Estimates, from a fitted model

For each compound: ML-estimated total thermal conductivity [W/(cm K)]; ML-estimated incompressibility [GPa]; ML-estimated rigidity modulus [GPa]; ML-estimated elastic modulus [gigapascals]
Ca9Au2Se12 0.0085, 51, 23, 59
Tl3InSe3 (R3m) 0.00347, 20.7, 10, 25.5
KAg5Te3 0.00210, 36.1, 11, 29.5
SmSbSe2O 0.0146, 62, 28, 72
Sc3Fe5O12 0.078, 177, 75, 201
CsLaSe2 0.0146, 33.6, 19, 48.0
IBr3 0.0076, 8.6, 5.3, 13.9
HfSi0.0935N0.8415 0.162, 249, 140, 364